Machine-learning estimates, not calculations

1. P2/c ScNbO4(110) on R-3c InF3(10-14): ML-r2SCAN+rVV10 work of separation (WoS) 2.26 J m⁻²
2. P63/mmc Hf2S(10-12) on Pnma TiB(001): ML-r2SCAN+rVV10 work of separation (WoS) 3.67 J m⁻²
3. hexagonal MnAs(10-10) deposited on monoclinic BiO2(001): ML-r2SCAN+rVV10 (remark: this method failed a lab check: work of separation) work of separation (WoS) 1.53 J m⁻²
4. β-Ta2N(0001) deposited on rhombohedral Ni3C(10-14): ML-r2SCAN+rVV10 work of separation (WoS) 5.67 J m⁻²
5. trigonal Si3N4(10-10) deposited on orthorhombic GdScO3(100): ML-r2SCAN+rVV10 work of separation (WoS) 3.26 J m⁻²
6. Fm-3m Au(110) on P63/mmc BN(0001): ML-r2SCAN+rVV10 (remark: this method failed a lab check: work of separation) work of separation (WoS) 0.51 J m⁻²
7. hexagonal HfB2(10-11) deposited on orthorhombic WP2(010): ML-r2SCAN+rVV10 work of separation (WoS) 2.11 J m⁻²
8. cubic ScPt3(110) deposited on NaCl-type TbAs(100): ML-r2SCAN+rVV10 work of separation (WoS) 2.78 J m⁻²
9. NaCl-type NaI(100) deposited on post-perovskite CaPtO3(011): ML-r2SCAN+rVV10 work of separation (WoS) 0.72 J m⁻²
10. tetragonal Pd4S(100) deposited on tetragonal Ba2TiSi2O8(100): ML-r2SCAN+rVV10 (remark: this method failed a lab check: work of separation) work of separation (WoS) 0.94 J m⁻²
11. monoclinic Ga2O3(100) deposited on orthorhombic SrH2(001): ML-r2SCAN+rVV10 work of separation (WoS) 0.94 J m⁻²
12. tetragonal TaTe4(110) deposited on monoclinic Pt6Si5(001): ML-r2SCAN+rVV10 work of separation (WoS) 1.07 J m⁻²
13. C-terminated ζ-Fe2N-structured W2C(110) with an Al(001) overlayer: ML-r2SCAN+rVV10 (remark: this method has passed no lab check, and failed one on pairs that react) interfacial cleavage energy 2.68 J m⁻²
14. P4/mmm FePt(100) on I4/mmm Hf3Te2(001): ML-r2SCAN+rVV10 work of separation (WoS) 1.35 J m⁻²
15. cubic ZnSe(110) deposited on cubic Rb2O(110): ML-r2SCAN+rVV10 work of separation (WoS) 0.42 J m⁻²
16. P-3m1 Mg3Sb2(0001) on R-3m Tl2O(0001): ML-r2SCAN+rVV10 work of separation (WoS) 0.43 J m⁻²
17. Bi(0001) on B-ended YB2(0001) (aluminium diboride structure): ML-r2SCAN+rVV10 (remark: this method has passed no lab check, and failed one on pairs that react) interfacial cleavage energy 1.44 J m⁻²
18. Fm-3m Au(110) on Pm-3m FeNi3(110): ML-r2SCAN+rVV10 work of separation (WoS) 3.22 J m⁻²
19. tetragonal TiAl3(001) deposited on monoclinic AlGa3N4(010) [wurtzite (11-20)]: ML-r2SCAN+rVV10 (remark: this method failed a lab check: work of separation) work of separation (WoS) 3.04 J m⁻²
20. orthorhombic Sb2Se3(100) deposited on tetragonal AlInAs2(100) [zincblende (110)]: ML-r2SCAN+rVV10 work of separation (WoS) 0.45 J m⁻²
21. orthorhombic BaPd(010) deposited on orthorhombic NdBO3(101): ML-r2SCAN+rVV10 (remark: this method failed a lab check: work of separation) work of separation (WoS) 0.7 J m⁻²
22. hexagonal WC(10-10) deposited on TaN(10-10) [P-62m]: ML-r2SCAN+rVV10 work of separation (WoS) 4.51 J m⁻²
23. tetragonal Pb2ZrTiO6(100) [perovskite (110)] deposited on tetragonal SnO2(100): ML-r2SCAN+rVV10 work of separation (WoS) 2.3 J m⁻²
24. I-42d AgGaS2(101) on Pm-3m BaSnO3(100): ML-r2SCAN+rVV10 work of separation (WoS) 1.13 J m⁻²